{"compound": "β-AlIn0.25Ga0.75O3/β-Al1.25In0.5Ga0.25O3 on β-Al0.25Ga1.75O3(010)", "method": "an ML model of a dielectric-dependent hybrid+SOC", "remark": "this method failed a lab check", "band offset CBM(β-Al1.25In0.5Ga0.25O3) − CBM(β-AlIn0.25Ga0.75O3) [eV]": -0.25}
{"compound": "amorphous Bi44Te41Ta15 oxide", "method": "ML-r²SCAN+rVV10", "remark": "a learned potential made the glass", "density [g/cm³]": 7.22}